Q: What does ML-r²SCAN give for lanthanum manganese cobalt germanide (La23Mn6Co2Ge10) (space group C2/m)?
A: The estimated band gap is 0.0 eV.

Q: What does ML-r²SCAN give for Sc2GeSb (space group Cmcm)?
A: The estimated band gap is 0.0 eV.